Surrogate-model predictions

According to ML-r²SCAN+rVV10, I4/mmm WSi2(110) on I4/mmm In(110) has an ideal work of separation of 1.83 J m-2. According to ML-r²SCAN+rVV10, the ZrTe3(001)/TiS2(0001) interface (remark: this method failed a lab check: work of separation) has an ideal work of separation of 0.3 J m-2. At the ML-r²SCAN+rVV10 level, the Ni3Sn4(001)/Pt2B(10-10) interface shows an ideal work of separation of 2.49 J m-2. At the ML-r²SCAN+rVV10 level, P63/mmc PtSb(10-10) on P21/c TlAsS2(001) (remark: this method failed a lab check: work of separation) shows an ideal work of separation of 0.41 J m-2. According to ML-r²SCAN+rVV10, the ZrTe2(0001)/Ti8C5(0001) interface has an ideal work of separation of 2.17 J m-2. According to ML-r²SCAN+rVV10, the Ag3Sn(021)/TaO2(101) interface has an ideal work of separation of 1.54 J m-2. According to ML-r²SCAN+rVV10, the ScAlO3(100)/YAlO3(100) interface has an ideal work of separation of 3.78 J m-2. At the ML-r²SCAN+rVV10 level, Cu(111) on SrMoO4(001) (scheelite structure) (remark: this method failed a lab check: a work of adhesion's change between two substrates) shows an ideal work of separation of 0.64 J m-2. According to ML-r²SCAN+rVV10, the In(110)/Cu3Ge(001) interface has an ideal work of separation of 1.69 J m-2. According to ML-r²SCAN+rVV10, the Nb(110)/Re(10-11) interface has an ideal work of separation of 5.81 J m-2. At the ML-r²SCAN+rVV10 level, the Ca(110)/CsCl(110) interface (remark: this method failed a lab check: work of separation) shows an ideal work of separation of 0.58 J m-2. At the ML-r²SCAN+rVV10 level, the Co2B(101)/MgPd(110) interface shows an ideal work of separation of 2.93 J m-2. At the ML-r²SCAN+rVV10 level, the FePt(100)/Zr2Se(100) interface shows an ideal work of separation of 3.39 J m-2. At the ML-r²SCAN+rVV10 level, Pm-3m TbZn(110) on Fm-3m NaBr(110) (remark: this method failed a lab check: work of separation) shows an ideal work of separation of 0.68 J m-2. According to ML-r²SCAN+rVV10, Zn(0001) on C-ended Ti3AlC(001) (antiperovskite structure) (remark: this method has passed no lab check, and failed one on pairs that react) has an ideal work of separation of 2.24 J m-2. According to ML-r²SCAN+rVV10, Cmcm ZrSi2(010) on P-421c Pd4S(001) has an ideal work of separation of 4.85 J m-2. At the ML-r²SCAN+rVV10 level, the Nb6C5(021)/Os(0001) interface shows an ideal work of separation of 4.02 J m-2. At the ML-r²SCAN+rVV10 level, the CsCl(110)/AgAlO2(10-10) interface shows an ideal work of separation of 0.44 J m-2. According to ML-r²SCAN+rVV10, the SrS(100)/HfS2(0001) interface has an ideal work of separation of 0.35 J m-2. At the ML-r²SCAN+rVV10 level, the Tc(10-10)/HfTe2(0001) interface shows an ideal work of separation of 1.38 J m-2. At the ML-r²SCAN+rVV10 level, Fm-3m Li2Se(111) on R-3m Bi2Te2S(0001) shows an ideal work of separation of 0.35 J m-2. At the ML-r²SCAN+rVV10 level, the Zn2SnO4(001) [spinel (100)]/PbSe(100) interface shows an ideal work of separation of 1.15 J m-2. At the ML-r²SCAN+rVV10 level, R3m RbIO3(11-20) on Fm-3m ZrO2(110) shows an ideal work of separation of 1.2 J m-2. According to ML-r²SCAN+rVV10, the Y3Ge4(001)/LaTaO4(001) interface (remark: this method failed a lab check: work of separation) has an ideal work of separation of 1.26 J m-2. At the ML-r²SCAN+rVV10 level, the LaCuO3(11-20)/Ta2GaC(0001) interface shows an ideal work of separation of 5.55 J m-2. At the ML-r²SCAN+rVV10 level, the Ni3N(10-11)/LaTe(100) interface shows an ideal work of separation of 2.46 J m-2. At the ML-r²SCAN+rVV10 level, R-3m Pt3Te4(0001) on Pnma IrSi(011) shows an ideal work of separation of 1.13 J m-2. According to ML-r²SCAN+rVV10, Fm-3m Pd(100) on P-3m1 SiTe2(0001) has an ideal work of separation of 2.35 J m-2. According to ML-r²SCAN+rVV10, the Ti3Al(0001)/AuSn4(001) interface has an ideal work of separation of 2.68 J m-2. According to ML-r²SCAN+rVV10, Cd(0001) bonded to anti-anatase-type Mo2N(001) (remark: this method has passed no lab check, and failed one on pairs that react) has an ideal work of separation of 1.85 J m-2. According to ML-r²SCAN+rVV10, the Ti2N(210)/TiAl3(101) interface has an ideal work of separation of 3.15 J m-2. At the ML-r²SCAN+rVV10 level, P4/mmm TaRu(101) on Fm-3m TiN(100) shows an ideal work of separation of 3.36 J m-2.